Calculated results with some random noise added

At the approximate DFT-HSE06 level, Ba on Hf's site next to W on Hf's site in monoclinic HfO2 (space group P21/c) shows a binding energy (positive if they attract) (Ba_Hf(-1) + W_Hf(+2) → Ba_Hf–W_Hf(+1)) of 1.47 eV.